* InxAl1−xSb (x = 0.1875)/InP heterostructure, pseudomorphic on InP(110): ML-HSE06 + spin-orbit coupling (remark: this method failed a lab check) electron barrier from the first layer into the second -0.40 eV
* AlAs0.6875P0.3125/In0.875Al0.125P on InP(001): ML-HSE06 + spin-orbit coupling (remark: this method failed a lab check) electron barrier from the first layer into the second -0.01 eV
* GaN/Mg0.125Cd0.125Zn0.75O on GaN(0001): ML-HSE06 + spin-orbit coupling (remark: this method failed a lab check) electron barrier from the first layer into the second -0.54 eV
* In0.125Al0.6875Ga0.1875N/AlxGa1−xN (x = 0.8125) heterostructure, pseudomorphic on ZnO(0001): ML-HSE06 + spin-orbit coupling (remark: this method failed a lab check) electron barrier from the first layer into the second 0.56 eV
* CdS0.9375Se0.0625/GaAs on InP(001): ML-HSE06 + spin-orbit coupling (remark: this method failed a lab check) electron barrier from the first layer into the second 0.19 eV
* InxGa1−xSb (x = 0.0625)/In0.9375Al0.0625As0.625P0.375 heterostructure, pseudomorphic on GaSb(001): ML-HSE06 + spin-orbit coupling (remark: this method failed a lab check) electron barrier from the first layer into the second -0.58 eV
* In0.0625Al0.625Ga0.3125N/AlxGa1−xN (x = 0.5) heterostructure, pseudomorphic on GaN(0001): ML-HSE06 + spin-orbit coupling (remark: this method failed a lab check) electron barrier from the first layer into the second 0.06 eV
* In0.125Ga0.875As0.4375Sb0.5625/InP heterostructure, pseudomorphic on In0.75Al0.25As(001): ML-HSE06 + spin-orbit coupling (remark: this method failed a lab check) electron barrier from the first layer into the second -0.05 eV